# Approximate values from a learned model for possibly hypothetical materials (not first-principles results)

compound  space group  method  result
Ni4Ge3Te  Pmm2  ML-DFT-r2SCAN  cohesive energy Ec 4.24 eV per atom
Au3LaCa2  Cmmm  ML-DFT-r2SCAN  plasma frequency along the direction where it is lowest 4.06 eV
NbCoO4  Pnc2  ML-r2SCAN+U  dE_g/dP -1 meV/GPa
RhTi3Ce3Se2  P31m  ML-DFT-r2SCAN  ρ0 × λ 29.3 ×10⁻¹⁶ Ω m²